All values below are estimates from a machine-learned model of what the named method would give, not calculations or measurements. Some random noise has been added.

The ML-estimated r2SCAN+rVV10 value of the relaxed work of separation (cost per unit area of detaching the film, with the impurity on the more favourable face) for a film of Ni(001) on SiC(110) (zinc blende structure) with 0.56 ML of Si at the interface (remark: this method failed its lab check) is about 3.2 J/m².
When one vanadium atom in an interstitial position at the interface that Si(111) forms with YGa2 (remark: an idealized interface) is treated with ML-estimated r2SCAN, the interface segregation energy (referenced to the dopant inside the semiconductor, negative if the best interface site attracts it) is about -0.72 eV.
With ML-estimated r2SCAN, the bulk-to-interface segregation energy for S substituting for Si where YRh meets Si(001) (remark: an idealized interface) is -2.51 eV.
Modelling one Mn atom in place of a host Ge atom directly beside the S_Ge substitutional defect in SiGe, ordered as zinc blende (the real alloy is random) (remark: all defects neutral) with ML-estimated HSE06, one finds that the binding energy is 2.18 eV.
The ML-estimated HSE06 data give the pairwise binding energy for the nearest-neighbour configuration of interstitial Hf and one Zr atom in an interstitial position in silicon (remark: all defects neutral) as about 1.6 eV.
With ML-estimated r2SCAN, the relaxed work of adhesion for TiN(001) on Ti-ended Ti3SiC2(0001) (312 MAX structure) with 2.1 atoms/nm² of C between them (remark: not checked against measurements) is 2.3 J/m².
The ML-estimated r2SCAN+rVV10 functional places the relaxed work of separation for the Pb(111)/La2SiO5(100) (X1 oxyorthosilicate structure) junction incorporating C impurities at 5.7e14 cm⁻² (remark: this method failed a lab check: a work of adhesion's change between two substrates) at 0.3 J/m².
Note that the ML-estimated HSE06 binding energy of the added interstitial for the Pd_i defect trapped by a single PV defect in silicon (remark: all defects neutral) is 4.22 eV.
